Estimates, from a fitted model

For each compound: ML-estimated ΔH_f [eV atom⁻¹]; ML-estimated total thermal conductivity [W/(m K)]; ML-estimated volume per atom V₀ [Å³]; ML-estimated shear modulus [GPa]
CClP: 0.25 4.07 24 4.1
Eu₄MnO₁₇Si₅: -3.26 4.12 12.9 54
Ag₆Te₂FO₈Br: -0.76 0.74 15.4 14
Sc2SeO5: -2.82 3.47 13.6 41
ReTe₂: -0.13 5.5 25 27
RbSe: -1.09 0.84 40 7.4
NbP₂CI₇: -0.19 1.01 35 7.5
Gd₄O: -1.28 3.83 25 37
Na₂CoSO₅: -1.83 1.98 12.2 26
ZrPd2: -0.77 17.7 16.8 38
ScIr₃: -0.62 37.9 15.0 120
NCl₃: 0.09 1.58 25 4.4
Yb₃BiSe₃: -1.66 1.08 27 27
HgS₀.₈O₀.₂: -0.30 0.67 23 14
CsSrS₃: -1.47 0.92 30 13
CrN2: -0.38 56 7.9 250
ReN: -0.07 56 10.3 180
KRbVBrO₆: -1.49 0.98 17.3 13
F₆Na₂Ni: -2.27 2.31 12.3 16
Ni₇Si₃ (P6₃mc, hexagonal): -0.47 23.4 11.0 71
Sm2CdO4: -3.05 2.77 15.5 47
SeNi₄ (R3̄m, rhombohedral): -0.12 10.2 12.2 54
CsB15: -0.10 51 9.1 150
TlInO₃: -1.36 7.6 13.4 53